Machine-learning estimates, not calculations

Q: What does ML-estimated HSE06 give for a pair made of hafnium-site titanium and hafnium-site tungsten in monoclinic hafnia [P2$_1$/c, monoclinic] (remark: shallow levels aren't counted)?
A: The trap level E$_t$ − E$_v$ (1+/0) is 3.45 eV.